Source of all values: a machine-learned model estimating the named method's output, not calculations or measurements. Some random noise has been added.

Based on ML-predicted HSE06, the pair binding energy for an extra Ru atom between lattice sites as a nearest neighbour of F on the S sublattice in bulk 2H-WS2 (remark: all defects neutral) is estimated at about 0.7 eV.
In the ML-predicted HSE06 description of the Pd_i defect held at a vacant site bordered by three P in substitutional positions in silicon (remark: all defects neutral), the binding energy of the added interstitial is 3.7 eV.
If you need the relaxed adhesion energy (work per area to split the interface, minimized over which surface keeps the impurity) for TaSi2(10-11) (C40 structure) covered first with Cl at 3.6 atoms per nm² and then with Sn(100) (remark: this method has passed no lab check, and failed one on pairs that react), ML-predicted r2SCAN+rVV10 gives 1.1 J/m2.
ML-predicted r2SCAN puts the relaxed adhesion energy (work per area to split the interface, minimized over which surface keeps the impurity) for Au(001) on rutile-type IrO2(110) with Mg at a coverage of 1.11 ML where the two meet (remark: not checked against measurements) at 2.7 J/m².
The ML-predicted r2SCAN+rVV10 number for the work of separation of the Sn(100)-on-Ga-ended 211 MAX-type Ti2GaC(0001) interface carrying 0.40 ML of Cl (remark: this method has passed no lab check, and failed one on pairs that react) is 0.7 J/m2.
ML-predicted r2SCAN+rVV10 predicts the relaxed interfacial work of separation for RuAl(110) bonded to WB(112) (α-MoB structure) with Cl at an areal density of 11.7 nm^-2 in between (remark: this method has passed no lab check, and failed one on pairs that react) to be about 1.3 J/m².
The ML-predicted r2SCAN data give the interface segregation energy (lowest-energy interface site minus semiconductor bulk site) for the Zn_i defect at the junction of TaSi2 and Ge(111) (remark: an idealized interface) as -1.9 eV.
In the ML-predicted r2SCAN+rVV10 description of RuB2(210) (ruthenium diboride structure) covered first with Cl at 9.4 atoms per nm² and then with Sn(100) (remark: this method has passed no lab check, and failed one on pairs that react), the relaxed separation work is about 0.46 J/m².
Density functional theory with ML-predicted HSE06 puts the defect-pair binding energy for a complex of substitutional Sb on the O site and the Br_O substitutional defect at nearest-neighbour separation in bixbyite In2O3 (remark: all defects neutral) at about 0.8 eV.
For a system consisting of the first-neighbour pair formed by Al at an interstitial site and W occupying one Ge site in SiGe (F-43m), the ML-predicted HSE06 neutral binding energy (referenced to the two isolated neutral defects, positive if pairing is favoured) is 2.2 eV.
This section concerns interstitial F with an extra Hf atom between lattice sites as its nearest neighbour in SiGe, ordered as zinc blende (the real alloy is random), whose binding energy (cost of moving the two defects far apart, all species neutral) in ML-predicted HSE06 is 1.5 eV.
In the case of As on a host lattice site at the plane of contact between IrGe (MnP type) and Ge(110) (remark: an idealized interface), the segregation energy per atom (most stable interface position minus a position inside the semiconductor) from ML-predicted r2SCAN is -1.5 eV.
Here the segregation energy (best interface site versus semiconductor bulk, negative values favour pile-up) for interstitial Li where amorphous Hf2La2O7 meets Si(001) (remark: an idealized interface; a learned potential made the glass) is given by ML-predicted r2SCAN as -2.1 eV.
What does ML-predicted HSE06 give for the neutral-state binding energy of Fe at a site normally held by Si adjacent to an extra B atom between lattice sites in SiGe (F-43m)? 3.27 eV.
